All values below are estimates from a machine-learned model of what the named method would give, not calculations or measurements. Some random noise has been added.

For the interface between Mg(0001) and TiB(101) (FeB structure) containing 12.1 P atoms per square nanometre (remark: not checked against measurements), we find the surrogate r2SCAN relaxed work of separation (impurity left on the energetically preferred surface) to be 1.41 J/m².
The entry for an overlayer of TiAl(101) on Al-ended 211 MAX-type V2AlC(0001) with F at a dose of 2.0e14 cm^-2 at the buried interface (remark: this method has passed no lab check, and failed one on pairs that react) records the surrogate r2SCAN+rVV10 interfacial work of separation (both surfaces relaxed, impurity retained by the one that binds it more strongly) as 2.3 J/m2.
Property: relaxed separation energy per unit area; system: Co(0001) on TaN-ended ε-Fe2N-type Ta2N(-12-11) with a sheet density of 1.1e15 Cl atoms per cm² between them (remark: not checked against measurements); surrogate r2SCAN value: 0.57 J/m².
At the surrogate r2SCAN level, the film-substrate work of separation (including relaxation, with the impurity remaining on the surface where it is more stable) for the Sn(100)-on-Mo2N(101) (anti-anatase structure) interface carrying O impurities at 7.9e14 cm⁻² (remark: not checked against measurements) is 0.67 J/m².
For W(110) in contact with V-ended A15-type V3Si(001) across an interface containing 6.9 atoms/nm² of Si (remark: this method has passed no lab check, and failed one on pairs that react), we find the surrogate r2SCAN+rVV10 work of separation after relaxation to be 4.3 J/m2.
We consider rutile-type GeO2(101) coated with Ag(111), with 3/4 ML of C at the boundary (remark: this method failed a lab check: a work of adhesion's change between two substrates), for which the surrogate r2SCAN+rVV10 relaxed work of adhesion is about 0.87 J/m2.
Modelling Fe(110) bonded to baddeleyite-type ZrO2(001) with H at a dose of 1.1e15 cm^-2 in between (remark: this method failed a lab check: a work of adhesion's change between two substrates) with surrogate r2SCAN+rVV10, one finds that the film-substrate work of separation (including relaxation, with the impurity remaining on the surface where it is more stable) is 0.93 J/m2.
According to surrogate r2SCAN, the interfacial work of separation (both surfaces relaxed, impurity retained by the one that binds it more strongly) for CrB-type VB(111) covered first with Cl at a coverage of 0.44 ML and then with In(101) (remark: not checked against measurements) equals 0.7 J/m².
